- AlCr₄Hf (space group I4mm), (112) face: ML-RPBE hydrogen adsorption energy calculated with the RPBE functional -0.9 eV
- MgPd3Co2 (space group P-3m1), (10-10) surface: an ML model of the study of adsorption in HSE06 (starting from r²SCAN's structures) energy of hydrogen adsorption with the Heyd–Scuseria–Ernzerhof (HSE06) functional -0.6 eV
- K2Mo3As3 (space group P-6m2), (10-10) surface: ML-RPBE E_ads of OH (RPBE) -0.5 eV
- Hf₇Mg₂N₂O₈Ta₂ (space group Cmmm), (201) face: ML-RPBE oxygen adsorption energy calculated with the RPBE functional -2.4 eV
- YIn4N5 (space group P3m1), (11-20) surface: an ML model of the study of adsorption in HSE06+D4 (starting from r²SCAN's structures) HSE06-D4 Ead of H -1.3 eV
- InLa₂Si₂ (space group P4/mbm), (211) face: ML-DFT-r2SCAN r²SCAN ΔE_ads(O) -2.3 eV
- MoPdZr₂ (space group Fm3̄m), (110) face: an ML model of the study of adsorption in HSE06+D4 (starting from r²SCAN's structures) HSE06-D4 adsorption energy of OH -2.3 eV
- Ge₂O₆Zr (space group Pmmm), (001) face: an ML model of the study of adsorption in HSE06+D4 (starting from r²SCAN's structures) HSE06-D4 Ead of H 0.2 eV
- Er₂H₆Ni (space group I4/mmm), (110) face: ML-RPBE E_ads of OH (RPBE) -1.2 eV
- Nb₃S₁₆Ta₉ (space group Pc), (010) face: ML-RPBE E_ads of CH₃ (RPBE) -0.1 eV
- Pd8Ga2Te (space group C2/m), (20-1) surface: ML-DFT-r2SCAN r²SCAN ΔE_ads(N) 1.2 eV
- Hf4N3 (space group R3m), (10-11) surface: ML-RPBE E_ads of CH₃ (RPBE) -0.5 eV
- V2NbIr (space group Fm-3m), (111) surface: an ML model of the study of adsorption in HSE06+D4 (starting from r²SCAN's structures) HSE06-D4 Ead of H -1.2 eV
- Mg₂PRu₂ (space group P4/mbm), (201) face: ML-DFT-r2SCAN adsorption energy of CO calculated with the r²SCAN functional -2.4 eV
- Mg₂Ni₁₂P₇ (space group P6̄), (101̄2) face: ML-BEEF-vdW, on RPBE's structures ΔE_CO* (BEEF-vdW) -1.4 eV
- In₄P₃Pt (space group P6₃/mmc), (0001) face: ML-DFT-r2SCAN r²SCAN ΔE_ads(O) 0.6 eV
- C₆MgMo₃Zr₂ (space group P3̄m1), (101̄4) face: ML-DFT-r2SCAN r²SCAN ΔE_ads(S) -2.1 eV
- Si₂TbZr (space group R3̄m), (101̄4) face: ML-DFT-r2SCAN r²SCAN ΔE_ads(N) -1.2 eV
- CoMoTe₄ (space group P6₃/mmc), (101̄2) face: ML-BEEF-vdW, on RPBE's structures H adsorption energy (BEEF-vdW) 0.1 eV
- L12 MgPt₃, (111) face: ML-BEEF-vdW, on RPBE's structures ΔE_CO* (BEEF-vdW) -1.8 eV
- Sr3La4Cu6As9Rh12 (space group C2/m), (111) surface: an ML model of the study of adsorption in HSE06 (starting from r²SCAN+rVV10's structures) energy of oxygen adsorption with the Heyd–Scuseria–Ernzerhof (HSE06) functional -0.2 eV
- Nb3NiH (space group Cmcm), (011) surface: an ML model of the study of adsorption in HSE06+D4 (starting from r²SCAN's structures) HSE06-D4 Ead of H -1.2 eV
- IrLa₂Pd (space group P2₁/m), (101) face: ML-RPBE nitrogen adsorption energy calculated with the RPBE functional -0.5 eV
- La₃NaSr₄ (space group Im3̄m), (110) face: ML-RPBE nitrogen adsorption energy calculated with the RPBE functional -2.0 eV